Estimates, from a fitted model

# ML-estimated bandgap [eV]; ML-estimated mean atomic volume [Å³]; ML-estimated bulk modulus B [GPa]
TiTeO3 is 2.33, 13.93, 67
TiCuSeO is 0.72, 14.54, 85
ZnSiSb0.2As1.8 is 1.66, 21.9, 75
NbZn4Hg2P2N9 is 2.44, 12.18, 152
BiCr2CsO8 is 1.92, 17.13, 34.1
Ca0.8La0.04Ti0.96Fe0.2O3 is 2.28, 11.15, 178
cubic In0.95Ga0.05As (F-43m, cubic) is 0.46, 27.6, 59
BaSrGeSe4 is 2.46, 30.0, 29.8
Sr3In2P4O16 is 4.35, 12.93, 77
Sr7H12Br2 is 4.01, 16.69, 37.7
Cd3AgPO6 is 2.98, 13.33, 106
Ca0.9Ba0.1MnGe2O6 is 3.42, 12.56, 98
ScRbP2S6 is 2.71, 25.4, 20.6
CsP0.92As0.08H2O4 is 6.51, 14.68, 22.0
Cs3BaLuCl2O3 is 4.54, 26.5, 34.1
GaSe0.82Te0.18 (P-6m2) is 1.86, 25.3, 33.6